Surrogate-model predictions

estimated HSE06 predicts that interstitial C paired with one Hf atom in place of a host Zn atom at nearest-neighbour distance in zinc-blende ZnSe has an equilibrium binding energy at mid-gap of 0.83 eV. ML-HSE06 gives a vanadium interstitial paired with Nb on the Hf site in baddeleyite-type HfO2 a pairing energy (> 0 is attractive) for Nb_Hf^1+ + vanadium_i^2+ ⇌ (Nb_Hf–vanadium_i)^3+ of -0.33 eV.